Q: What does ML-r2SCAN+rVV10 give for SnZnSiOx glass (Sn:Zn:Si = 73:21:6) (remark: a learned potential made the glass)?
A: The mass per unit volume is 6.20 g/cm³.